compound  symmetry  system  method  remark  result
a-(In2O3)0.439(SiO2)0.475(MgO)0.086  -  -  ML-r²SCAN+rVV10  a learned potential made the glass  energy of formation from the elements -2.27 eV/atom
hexagonal CuS(0001) deposited on monoclinic Ta2O5(100)  -  -  ML-r²SCAN+rVV10  this method failed a lab check  interface separation energy 0.68 J m-2
LiInSn2P4  I-4  at 300 K  ML-r2SCAN  -  isotope-pure lattice thermal conductivity (LTC) 19.5 W/m·K
Cu3Ru on amorphous ZrO2  -  -  ML-r2SCAN  a learned potential made the glass; this method failed a lab check  effective metal work function 4.12 eV
film of CuAu(101) on ZrO2(100) (polar orthorhombic hafnia type)  -  -  ML-r²SCAN+rVV10 with HSE06 band edges  -  Schottky barrier to the conduction band 1.53 eV
Na2Si2O5  P2/c  -  ML-r²SCAN+rVV10  -  heat of formation -2.75 eV/atom
Fm-3m Pb(100) on P-3m1 Cs2PtC2(10-10)  -  -  ML-r²SCAN+rVV10  this method failed a lab check  interface separation energy 0.30 J m-2
Si3Ir4Sn4  Immm  -  ML-r2SCAN  -  heat of formation -0.34 eV/atom
Na3Ca2SbO6  C2/m  -  ML-r2SCAN  -  electronic part of the relative permittivity at the r²SCAN level 3.08
amorphous W69As31 oxide  -  -  ML-r²SCAN+rVV10  a learned potential made the glass  energy of formation from the elements -2.01 eV/atom
Ca3HfH8(10-17) surface  R-3m  -  ML-r2SCAN  -  specific surface energy 0.69 J m-2
CaLaN4  P4/mmm  -  ML-r2SCAN  -  ρ(300 K) 34.0 uOhm cm
SrZn15S16  P21  -  ML-r²SCAN+rVV10  -  lattice contribution to the thermal conductivity at room temperature (directional average, single isotope per element, r2SCAN + BTE) 7.3 W/m·K
Cd3TeSeS  Pmmn  -  ML-r²SCAN+rVV10  without LO-TO splitting  highest optical phonon frequency at Γ 279 cm^-1
orthorhombic Sr2In2O5(100)/tetragonal CdGeAs2(101) interface, fit 2  -  -  ML-r²SCAN+rVV10 with HSE06 band edges  -  valence band lineup (Sr2In2O5 measured from CdGeAs2) -0.89 eV
KCs3Ag2I6  C2/m  -  ML-r²SCAN+rVV10  -  me* 0.35 m0
Cu3AsBi4  P-43m  neutral missing Cu atom, Cu-rich  ML-r2SCAN  -  formation energy E_f -0.05 eV
Ba30NiFeO32  P31m  -  ML-r²SCAN+U  -  me* 2.05 m0
fcc Pt(111) deposited on hexagonal NbB2(10-11), fit 2  -  -  ML-r²SCAN+rVV10  this method failed a lab check  interface separation energy 4.08 J m-2
a-B2Hf2O7/1L WSe2 interface  -  -  ML-r²SCAN with hybrid band edges  a learned potential made the glass; this method failed a lab check  electron tunneling barrier 1.74 eV
a-(SiO2)0.551(MgO)0.326(Al2O3)0.124  -  -  ML-r²SCAN+rVV10  a learned potential made the glass  Young's modulus 94 GPa
Zr3TaNbPt3N8  R-3m  -  ML-r²SCAN, quasi-harmonic to first order  -  direction-averaged linear expansion coefficient αL(300 K) computed with the r2SCAN functional 7.4 ppm/°C
YZn4InCu2Ag  Amm2  -  ML-r2SCAN  -  heat of formation -0.21 eV/atom
a-(SiO2)0.62(SrO)0.31(Li2O)0.07  -  -  ML-r²SCAN with HSE06's shift  a learned potential made the glass; this method failed a lab check  predicted band gap energy by the Tauc method 6.21 eV
MgBe2Al3Ga3O12  Pm  -  ML-r²SCANh  without LO-TO splitting  highest optical phonon frequency at Γ 899 cm^-1
Y6BiGa2As3  C2/m  -  ML-HSE06  -  predicted bandgap 0.00 eV
Gd3Bi5O12  I-43m  antisite Bi on the Gd sublattice  ML-HSE06  further charges may be stable  ε(+1/0) − Ev 1.09 eV
MgBe2N2(01-11) surface  P-3m1  -  ML-r2SCAN  -  ionization potential 4.12 eV
Ba4GeSiSe8  Pmc21  (110) surface  ML-r²SCAN+rVV10  -  ionization potential 4.99 eV
Ta2Te6I homobilayer  -  -  ML-r²SCAN+rVV10  this method failed a lab check  separation work 0.319 J m-2
amorphous Si19Ge9Te59Se13  -  -  an ML model of a learned potential  -  mass density (ρ) 4.50 g/cm^3
SiGe (Ge content 90.625%)–SiGe (Ge content 21.875%) heterointerface, coherently strained to (001)-oriented Ge  -  -  ML-HSE06 + SOC  this method failed a lab check  valence band lineup (Si0.09375Ge0.90625 measured from Si0.78125Ge0.21875) 0.36 eV